Properties predicted by machine learning for possibly hypothetical materials (not calculations)

VN(100)–monolayer MoS$_{2}$ interface / ML-r²SCAN+rVV10 with HSE06 band edges (remark: this method failed a lab check) / n-type barrier height: 0.2 eV
tetragonal Au$_{2}$CrSn (I4/mmm, no. 139) / ML-r2SCAN meta-GGA / shear elastic modulus: 21 GPa